Surrogate-model predictions

With ML-HSE, we obtain for Hf_Ga-Fe_Ga in wurtzite gallium nitride (remark: shallow levels aren't counted) a transition level above valence band (+1/0) of 2.14 eV. With estimated HSE, we obtain for S_C-Cl_C in 4H-silicon carbide a binding energy (positive if they attract) (Cl_C(+1) + S_C(+2) → Cl_C–S_C(+3)) of -0.5 eV.